A fitted model's guesses for known or invented materials.

ML-r2SCAN predicts that Ac2HfN6P2 (P-1) has an optical permittivity ε_opt of 6.30.

ML-r2SCAN gives CdNa2Te2 (Ibam) an electronic contribution to the dielectric constant from r2SCAN of 5.57.

ML-HSE06 predicts that TaBO4 (I41/amd) has an optical permittivity ε_opt of 4.46.

ML-r²SCAN0 predicts that Cr2O18Sc6W (R-3m) has an optical permittivity ε_opt of 4.53.

ML-r²SCAN+U and HSE06 predicts that AlCrGa2O6 (P-1) has an optical permittivity ε_opt of 3.76.

ML-HSE06 gives Ge3O12Te2 (P4_2/n) an optical permittivity ε_opt of 3.37.

ML-r²SCANh predicts that CaGaLiN2 (P2_1/c) has an optical permittivity ε_opt of 5.19.

ML-r2SCAN predicts that As2Se6SnTl2 (P-3) has an electronic contribution to the dielectric constant from r2SCAN of 9.7.